Estimated by a model fitted to DFT

We ran ML-estimated HSE06 on Ba on Hf's site next to interstitial Co in monoclinic HfO2 in P21/c (remark: shallow levels aren't counted) and found that its charge-state transition level (-1/-2) referenced to the VBM is 4.52 eV.
When a germanium substitutional on carbon neighboring a zinc substitutional on carbon in 4H-SiC is calculated with surrogate HSE06 (remark: shallow levels aren't counted), the charge-state transition level (+2/+1) referenced to the VBM is 0.37 eV.
When Hf on Ge's site next to Mg on Ge's site in alpha-quartz GeO2 in P3121 is calculated with ML-HSE06 (remark: shallow levels aren't counted), the charge-state transition level (0/-1) referenced to the VBM is 2.85 eV.
We ran ML-estimated HSE06 on a phosphorus substitutional on aluminum neighboring the sodium interstitial in theta-Al2O3 (remark: shallow levels aren't counted) and found that its charge-state transition level (+1/-1) referenced to the VBM is 5.06 eV.
We ran ML-predicted HSE06 on a tin substitutional on silicon neighboring the beryllium interstitial in zincblende Si0.5Ge0.5 (alloy in an ordered configuration) (remark: shallow levels aren't counted) and found that its charge-state transition level (+2/0) referenced to the VBM is 0.33 eV.
We ran estimated HSE06 on an aluminum substitutional on hafnium neighboring a cadmium substitutional on hafnium in ordered Hf0.5Zr0.5O2 in No. 7 (alloy in an ordered configuration) (remark: shallow levels aren't counted) and found that its charge-state transition level (-1/-3) referenced to the VBM is 1.69 eV.
When the carbon interstitial neighboring the copper interstitial in Ge is calculated with ML-predicted HSE06 (remark: shallow levels aren't counted), the charge-state transition level (0/-1) referenced to the VBM is 0.72 eV.
We ran surrogate HSE06 on a beryllium substitutional on indium neighboring a scandium substitutional on indium in bixbyite In2O3 in No. 206 (remark: shallow levels aren't counted) and found that its charge-state transition level (+2/+1) referenced to the VBM is 0.46 eV.
When a lithium substitutional on zirconium neighboring the carbon interstitial in m-ZrO2 is calculated with ML-HSE06 (remark: shallow levels aren't counted), the charge-state transition level (+1/-1) referenced to the VBM is 3.6 eV.
When a carbon substitutional on tellurium neighboring a chlorine substitutional on tellurium in ZnTe is calculated with surrogate HSE06 (remark: shallow levels aren't counted), the charge-state transition level (+1/-1) referenced to the VBM is 0.11 eV.
When a bromine substitutional on nitrogen neighboring a tin substitutional on aluminum in AlN is calculated with ML-estimated HSE06 (remark: shallow levels aren't counted), the charge-state transition level (0/-1) referenced to the VBM is 4.82 eV.
When a calcium substitutional on gallium neighboring the nickel interstitial in GaN is calculated with ML-predicted HSE06 (remark: shallow levels aren't counted), the charge-state transition level (+1/0) referenced to the VBM is 1.48 eV.
We ran ML-estimated HSE06 on a sodium substitutional on zinc neighboring an indium-site vacancy in InGaZnO4 in No. 10 (alloy in an ordered configuration) (remark: shallow levels aren't counted) and found that its charge-state transition level (0/-1) referenced to the VBM is 1.08 eV.
We ran surrogate HSE06 on a tellurium substitutional on oxygen neighboring a zirconium substitutional on silicon in α-quartz SiO2 in No. 154 (remark: shallow levels aren't counted) and found that its charge-state transition level (+3/+2) referenced to the VBM is 0.8 eV.
When an arsenic substitutional on indium neighboring a zinc substitutional on indium in InP is calculated with ML-predicted HSE06 (remark: shallow levels aren't counted), the charge-state transition level (+1/0) referenced to the VBM is 0.89 eV.
When a carbon substitutional on arsenic neighboring a fluorine substitutional on arsenic in GaAs is calculated with ML-predicted HSE06 (remark: shallow levels aren't counted), the charge-state transition level (+1/0) referenced to the VBM is 0.96 eV.
We ran surrogate HSE06 on a fluorine substitutional on arsenic neighboring the hydrogen interstitial in CuAu-I ordered In0.5Ga0.5As (alloy in an ordered configuration) (remark: shallow levels aren't counted) and found that its charge-state transition level (+3/+1) referenced to the VBM is 0.01 eV.
When Te on Si's site next to interstitial Mn in diamond cubic Si in Fd-3m is calculated with ML-predicted HSE06 (remark: shallow levels aren't counted), the charge-state transition level (+2/+1) referenced to the VBM is 0.3 eV.
We ran estimated HSE06 on a carbon substitutional on oxygen neighboring a phosphorus substitutional on silicon in HfSiO4 in No. 141 (remark: shallow levels aren't counted) and found that its charge-state transition level (+7/+5) referenced to the VBM is 1.16 eV.
We ran surrogate HSE06 on a beryllium substitutional on gallium neighboring a chlorine substitutional on phosphorus in GaP (remark: shallow levels aren't counted) and found that its charge-state transition level (+1/0) referenced to the VBM is 1.76 eV.
When a zirconium substitutional on scandium neighboring the manganese interstitial in cubic Sc2O3 is calculated with surrogate HSE06 (remark: shallow levels aren't counted), the charge-state transition level (+2/+1) referenced to the VBM is 3.54 eV.
When the beryllium interstitial neighboring a native silicon interstitial in beta-Si3N4 is calculated with ML-estimated HSE06 (remark: shallow levels aren't counted), the charge-state transition level (0/-2) referenced to the VBM is 4.92 eV.
When a rhenium substitutional on titanium neighboring an oxygen-site vacancy in rutile TiO2 in No. 136 is calculated with estimated HSE06 (remark: shallow levels aren't counted), the charge-state transition level (+5/+4) referenced to the VBM is 1.97 eV.
We ran ML-estimated HSE06 on a lanthanum substitutional on boron neighboring a boron-site vacancy in cubic BAs in No. 216 (remark: shallow levels aren't counted) and found that its charge-state transition level (-2/-3) referenced to the VBM is 1.64 eV.